Machine-learning estimates for real and hypothetical materials (not simulated directly)

[ML-r2SCAN] SrCu2AgP (I4mm): largest principal plasma frequency = 4.42 eV
[ML-r2SCAN] Th2TeS2 (C2/m, No. 12): largest principal plasma frequency = 2.76 eV
[ML-r2SCAN] Sc-Hf-Pt compound Sc2HfPt3 (Cmmm, No. 65): largest principal plasma frequency = 6.62 eV
[ML-r2SCAN] tantalum tin arsenide (TaSnAs4) (Immm, No. 71): largest principal plasma frequency = 4.77 eV
[ML-r2SCAN] scandium bismuth germanide (Sc5Bi2Ge2) (Cmce, No. 64): largest principal plasma frequency = 1.69 eV
[ML-r2SCAN] Ir-In-Bi compound Ir6InBi (P4/mmm, No. 123): largest principal plasma frequency = 3.59 eV
[ML-r2SCAN] La-Mn-Al compound La2MnAl3 (P1, No. 1): largest principal plasma frequency = 2.06 eV
[ML-r2SCAN] NiHf2Se4 (C2/m): largest principal plasma frequency = 1.63 eV
[ML-r2SCAN] La-Pt-Sn-Ga compound La2Pt3SnGa4 (P-4m2, No. 115): largest principal plasma frequency = 4.93 eV
[ML-r2SCAN] hexagonal perovskite NaBa3Ru2O9: largest principal plasma frequency = 0.73 eV
[ML-r2SCAN] HfAu6In5 (C2/m): largest principal plasma frequency = 5.33 eV
[ML-r2SCAN] Ca-Ta-Sn compound Ca3Ta4Sn (P21/m, No. 11): largest principal plasma frequency = 3.17 eV